# Learned estimates of DFT results

We ran ML-r²SCAN+rVV10 with HSE06 band edges on a tetragonal AgGaS2(101)/SnSe(100) [Pnma] stack and found that its valence offset (film less substrate) is -0.93 eV.
When P3121 BiPO4(10-10) on P63mc BeO(11-20) is calculated with ML-r²SCAN+rVV10 with HSE06 band edges, the valence offset (film less substrate) is -0.26 eV.
We ran ML-r²SCAN+rVV10 with HSE06 band edges on a cubic SrF2(110)/orthorhombic Ag2SeO4(011) stack and found that its valence offset (film less substrate) is -2.94 eV.
When a trigonal Ge2Sb2Te5(0001)/cubic MgSe(100) stack is calculated with ML-r²SCAN+rVV10 with HSE06 band edges, the valence offset (film less substrate) is 0.69 eV.
When P4/nmm SrHCl(001) on P3221 SiO2(01-11) is calculated with ML-r²SCAN+rVV10 with HSE06 band edges, the valence offset (film less substrate) is 2.46 eV.
We ran ML-r²SCAN+rVV10 with HSE06 band edges on a cubic ScN(100)/cubic BaO(100) stack and found that its valence offset (film less substrate) is 1.77 eV.
When an orthorhombic Nd2S3(101)/trigonal SrMg2N2(0001) stack is calculated with ML-r²SCAN+rVV10 with HSE06 band edges (remark: 4f levels left out), the valence offset (film less substrate) is -0.53 eV.
When Pbam PbZrO3(011) on P63mc InN(10-10) is calculated with ML-r²SCAN+rVV10 with HSE06 band edges, the valence offset (film less substrate) is -0.54 eV.
When a t-HfO2(100)/orthorhombic Sr2Nb2O7(010) stack is calculated with ML-r²SCAN+rVV10 with HSE06 band edges, the valence offset (film less substrate) is 0.93 eV.
When a hexagonal K3Sb(10-10)/cubic GaAs(111)B stack, fit 2 is calculated with ML-r²SCAN+rVV10 with HSE06 band edges, the valence offset (film less substrate) is 0.00 eV.
We ran ML-r²SCAN+rVV10 with HSE06 band edges on an orthorhombic Mg2SiO4(100)/orthorhombic LaGaO3(110) stack and found that its valence offset (film less substrate) is -0.17 eV.
When an orthorhombic Ge2ON2(110)/cubic Si(100) stack, fit 3 is calculated with ML-r²SCAN+rVV10 with HSE06 band edges, the valence offset (film less substrate) is -2.71 eV.
We ran ML-r²SCAN+rVV10 with HSE06 band edges on a rhombohedral LaAlO3(01-12)/orthorhombic Ag2BaSnSe4(100) stack, fit 2 and found that its valence offset (film less substrate) is -2.46 eV.
When a rhombohedral Bi2Se3(0001)/tetragonal Tb2O2Te(102) stack, fit 2 is calculated with ML-r²SCAN+rVV10 with HSE06 band edges (remark: 4f levels left out), the valence offset (film less substrate) is -1.12 eV.
When P3221 CaIr2P2(10-10) on P-4m2 InGaP2(100) [zincblende (110)] is calculated with ML-r²SCAN+rVV10 with HSE06 band edges, the valence offset (film less substrate) is 0.79 eV.
We ran ML-r²SCAN+rVV10 with HSE06 band edges on a tetragonal CaO2(001)/orthorhombic RuSb2(010) stack and found that its valence offset (film less substrate) is -1.10 eV.
We ran ML-r²SCAN+rVV10 with HSE06 band edges on an orthorhombic AlGaN2(010) [wurtzite (10-10)]/cubic Si(100) stack, fit 2 and found that its valence offset (film less substrate) is -2.30 eV.
When a monoclinic MgGeO3(010)/half-Heusler LiAlGe(110) stack is calculated with ML-r²SCAN+rVV10 with HSE06 band edges, the valence offset (film less substrate) is -4.35 eV.
We ran ML-r²SCAN+rVV10 with HSE06 band edges on a cubic CaTe(100)/tetragonal Bi2O2Se(103) stack and found that its valence offset (film less substrate) is 0.93 eV.
When a monoclinic LaTaO4(001)/cubic TiPtGe(110) stack is calculated with ML-r²SCAN+rVV10 with HSE06 band edges, the valence offset (film less substrate) is -3.55 eV.
When a rhombohedral RbLuSe2(10-11)/tetragonal CuGaSe2(110) stack is calculated with ML-r²SCAN+rVV10 with HSE06 band edges, the valence offset (film less substrate) is -0.15 eV.
When a tetragonal Sr2TiO4(110)/cubic InP(110) stack is calculated with ML-r²SCAN+rVV10 with HSE06 band edges, the valence offset (film less substrate) is -2.44 eV.
We ran ML-r²SCAN+rVV10 with HSE06 band edges on a cubic ZnS(111)A/tetragonal SrMoO4(001) stack and found that its valence offset (film less substrate) is 2.84 eV.
We ran ML-r²SCAN+rVV10 with HSE06 band edges on a trigonal Ge2Sb2Te5(0001)/trigonal SiO2(01-11) stack and found that its valence offset (film less substrate) is 4.27 eV.
We ran ML-r²SCAN+rVV10 with HSE06 band edges on an orthorhombic OsP2(101)/orthorhombic BiInO3(110) stack and found that its valence offset (film less substrate) is 1.67 eV.
We ran ML-r²SCAN+rVV10 with HSE06 band edges on P63/mmc BaNiO3(11-20) on I-42d CuAlS2(110) and found that its valence offset (film less substrate) is -1.92 eV.
When an orthorhombic Ag2SeO4(011)/orthorhombic SrH2(100) stack is calculated with ML-r²SCAN+rVV10 with HSE06 band edges, the valence offset (film less substrate) is -0.80 eV.
When a columbite-type CaNb2O6(100)/orthorhombic P2O5(100) stack is calculated with ML-r²SCAN+rVV10 with HSE06 band edges, the valence offset (film less substrate) is 5.34 eV.
When a cubic GaN(110)/cubic SrS(100) stack is calculated with ML-r²SCAN+rVV10 with HSE06 band edges, the valence offset (film less substrate) is -0.07 eV.
When Fm-3m NaCl(100) on P2/c MgWO4(010) is calculated with ML-r²SCAN+rVV10 with HSE06 band edges, the valence offset (film less substrate) is -0.02 eV.
We ran ML-r²SCAN+rVV10 with HSE06 band edges on a rhombohedral double perovskite Ba2BiSbO6(10-11)/hexagonal AlN(10-10) stack and found that its valence offset (film less substrate) is 0.69 eV.
When a rhombohedral CdCl2(0001)/cubic LiI(100) stack is calculated with ML-r²SCAN+rVV10 with HSE06 band edges, the valence offset (film less substrate) is -2.72 eV.